Machine-learning estimates, not calculations

{"compound": "ferroelectric orthorhombic HfO2", "system": "Zr_Hf-Nb_Hf pair", "method": "ML-estimated DFT-HSE06", "pair binding energy (isolated defects minus complex) for Nb_Hf^2- + Zr_Hf^- → (Nb_Hf-Zr_Hf)^3- [eV]": 0.08}